Estimated by a model fitted to DFT

* WC-type ZrTe(10-11) grown on tetragonal Sr4As2O(001): ML-predicted r2SCAN+rVV10 (remark: this method failed a lab check: work of separation) work per unit area to separate the interface into two free surfaces 1.3 J/m^2
* cubic Mg2Sn(111) grown on hexagonal CaAgAs(10-10): ML-predicted r2SCAN+rVV10 work per unit area to separate the interface into two free surfaces 1.22 J/m^2
* rhombohedral KLaO2(10-14) grown on orthorhombic CuSbS2(001): ML-predicted r2SCAN+rVV10 work per unit area to separate the interface into two free surfaces 0.64 J/m^2
* fcc Ag(100) grown on rhombohedral PtTe(0001): ML-predicted r2SCAN+rVV10 work per unit area to separate the interface into two free surfaces 1.19 J/m^2